Predictions of a model fitted to DFT for real and hypothetical materials

ML-r2SCAN with HSE06's shift run on amorphous 48HfO2–17Y2O3–18.7ZrO2–16.4SiO2 (mol%) (remark: a learned potential made the glass; this method failed a lab check) finished: estimated band gap energy by the Tauc method = 5.49 eV